Source of all values: a machine-learned model estimating the named method's output, not calculations or measurements. Some random noise has been added.

Using ML-HSE06, we find that the pair binding energy for Sb at a site normally held by Ge next to one Zr atom in an interstitial position in Ge (Fd-3m) (remark: all defects neutral) is about 0.64 eV.
In the ML-HSE06 description of a dopant-vacancy complex of composition Zn2Be2V in Si, the overall cluster binding energy (all species neutral, positive when more stable than the fully separated parts) is 6.3 eV.
The ML-HSE06 data give the pair binding strength (energy by which the neutral pair lies below its separate neutral constituents) for the nearest-neighbour configuration of an interstitial Zr atom and Ta on the Ge sublattice in SiGe as about 1.4 eV.
The predicted binding energy (neutral pair relative to its separate neutral parts, positive if bound) for a defect pair in silicon with a substitutional Sn atom next to one Fe atom in an interstitial position, using ML-HSE06, is 0.2 eV.
With the ML-HSE06 functional, the interstitial detachment energy (cost of moving the added interstitial far from the cluster, all species neutral) for a vacant site bordered by three B in substitutional positions in silicon with interstitial Pd attached works out to 3.5 eV.
In the ML-HSE06 description of the vacancy-centred SSeV cluster in Ge (Fd-3m) (remark: all defects neutral), the total cluster binding energy is 4.5 eV.
Density functional theory with ML-HSE06 puts the pair stabilization energy (energy saved by combining two neutral defects into a neutral complex) for a single F atom replacing Si next to Se on a host lattice site in silicon at 2.5 eV.
With the ML-HSE06 functional, the pair binding energy (energy of the isolated neutral defects minus that of the neutral pair) for the nearest-neighbour pair of a single Hf interstitial and the Mg_Si substitutional defect in Si works out to about 2.6 eV.
At the ML-HSE06 level, the binding energy (neutral pair relative to its separate neutral parts, positive if bound) for C at a site normally held by Ge adjacent to the Be_Ge substitutional defect in SiGe is 0.2 eV.
Note on a vacancy with two S and one Ga on neighbouring lattice sites in germanium (remark: all defects neutral): total cluster binding energy with ML-HSE06 is 5.2 eV.
With the ML-HSE06 functional, the interstitial trapping energy for an extra H atom between lattice sites held at the Be2V cluster in Si (Fd-3m) (remark: all defects neutral) works out to 2.40 eV.
Using ML-HSE06, we find that the neutral-state binding energy for Li at an interstitial site next to Zn at a site normally held by Si in SiGe, ordered as zinc blende (the real alloy is random) is 1.6 eV.
For the incremental interstitial binding energy for an extra Pt atom between lattice sites added to the Ga3V complex in Ge (Fd-3m) (remark: all defects neutral), the ML-HSE06 value is 4.29 eV.
The ML-HSE06 number for the pair dissociation energy (energy needed to split the neutral pair into isolated neutral defects) of a defect pair in Si with Cr on a host lattice site next to one Ti atom in place of a host Si atom is 1.5 eV.
The value we adopt for the ML-HSE06 binding energy (neutral pair relative to its separate neutral parts, positive if bound) of the vanadium interstitial and Ni at an interstitial site side by side in germanium is 1.22 eV.
Evaluating the trapping energy (energy released when the neutral cluster binds one more neutral interstitial) for a vacant site bordered by three In in substitutional positions in Si with the Co_i defect attached with ML-HSE06 gives about 1.75 eV.
Note that the ML-HSE06 pair binding energy (neutral charge states, negative if unbound) for Zn at a site normally held by Ge with Zn substituting for Ge as its nearest neighbour in SiGe, ordered as zinc blende (the real alloy is random) is about 0.47 eV.
In the case of Sb on a host lattice site immediately neighbouring one Nb atom in an interstitial position in germanium, the neutral-state binding energy from ML-HSE06 is 0.8 eV.
